Output of a DFT surrogate for real and hypothetical materials.

When Sr<sub>6</sub>Sn<sub>2</sub>ON (Fm-3m) is calculated with ML-r2SCAN, the formation energy per atom is -1.24 eV/atom. We ran ML-r2SCAN+rVV10 on CoCd<sub>3</sub>SbNb<sub>5</sub> (Amm2) and found that its predicted band gap E<sub>g</sub> is 0.00 eV.